RbLi7Si2O8 (space group C2/m), T/K = 300; ML-r²SCAN; tunnelling contribution as a percentage of thermal conductivity: 16.4
Dy4MgSe7 (space group P1); ML-r²SCAN; ρ: 6.91 g/cm^3
ZnCa2Se3 (space group P-1); ML-r2SCAN shifted to the HSE06 gap; Vd: 13.4
LaRhAs2 (space group I4/mmm); ML-r²SCAN; real part of the dielectric function at 633 nm: -0.9
orthorhombic ZrSi2(001)/orthorhombic SrTa2O6(101) interface; ML-r2SCAN+rVV10 with HSE06 band edges (remark: this method failed a lab check); φBp: 4.09 eV
BaAl2O4 (space group Pnma); ML-r²SCAN; e⁻ polaron binding energy: 179 meV
tetragonal CuGaS2(101) with a cubic ZnSe(100) overlayer; ML-r2SCAN+rVV10 with HSE06 band edges; conduction band offset (ZnSe relative to CuGaS2): -0.05 eV
Na2ZrBr2Cl4 (space group C2/m); ML-r2SCAN+rVV10 shifted to the HSE06 gap; direct-transition absorption onset at α = 10 × 10⁴ cm⁻¹: 4.57 eV
Ca3Sr9Bi4I4Br8 (space group C2), interstitial Ga; ML-r2SCAN, against HSE06's band edges; depth of the deepest CTL from the closest band edge: 0.77 eV
Rb3MoO3F3 (space group R3); ML-r²SCAN; piezoelectric voltage constant g33 maximized over crystal orientation: 156 mV m/N
Ca4Cu3Ge5Pd4Se (space group Fmm2); ML-r²SCAN; root-mean-square Fermi velocity: 5.07 ×10⁵ m/s
SrCoNiAs2 (space group I-4m2); ML-r²SCAN; imaginary part of the interband dielectric function at 1.25 eV: 16.2
ZrI2Cl2 (space group C2/m); ML-r2SCAN+rVV10 shifted to the HSE06 gap; Vd: 8.9
monoclinic SrNb2O6(101) deposited on cubic GaN(110); ML-r2SCAN+rVV10; potential step due to the interface dipole: -0.56 eV
Ta4AlB (space group P4/mcc); ML-r²SCAN; imaginary part of the interband dielectric function at 1 eV: 28.4
GdPuZn3Mo2As2O6 (space group P4mm); ML-r²SCAN; figure of merit ρλ along the optimal transport axis: 75 ×10⁻¹⁶ Ω m²
Mn3Co2NiMo3 (space group P-3m1); ML-r²SCAN; hyperbolic spectral bandwidth Δ(ħω): 0.000 eV
Ti8Sr (space group I4/mmm); ML-r²SCAN; −ε′/ε″ (633 nm): 0.11
CrMn2C2 (space group I4/mmm); ML-r²SCAN; reflectivity (550 nm): 53.1 %
InxGa1−xP (x = 0.25)/ZnSe interface grown on GaAs(110); ML-HSE06 + SOC; estimated band gap Eg of ZnSe: 2.33 eV
BiSc(BO3)2 (space group R-3), interstitial H, in the growth that favours it most; ML-r2SCAN with HSE06 band edges (remark: further charges may be stable); defect formation energy of the -1 charge state for EF at the valence band edge: 5.10 eV
LaCuGaIn2 (space group Imm2); ML-r²SCAN; luminous transmittance of a 10 nm thick film: 19.3 %
Y3Sc3Ni (space group C2/m); ML-r²SCAN; root-mean-square Fermi velocity: 1.71 ×10⁵ m/s
Bi2Co2La2O9 (space group Pbam); ML-r2SCAN+U; average elastic wave velocity vm: 3.08 km s⁻¹